According to ML-r²SCAN, the (001) surface of Ag1 Cs2 Hf1 Na1 O4 (P-1) has a specific surface energy of 0.3 J m⁻².